Estimates for ideal, clean interfaces

the La$_3$TaO$_7$(100)/TmNiSb(110) interface was studied in ML-predicted r2SCAN+rVV10, where its work of separation equals 1.18 J/m².
Within ML-predicted r2SCAN+rVV10, the Ni(110)/CuAu(101) interface is found to have a work of separation of 3.35 J/m².